Machine-learning estimates, not calculations

{"formula": "I4/m Nb4N5(001) on Fm-3m KBr(110)", "xc": "ML-estimated r²SCAN+rVV10", "remark": "this method failed a lab check: work of separation", "work of separation [J/m²]": 0.6}
{"formula": "TaMoN(001)/ZrSi2(021) interface", "xc": "ML-estimated r²SCAN+rVV10", "work of separation [J/m²]": 1.59}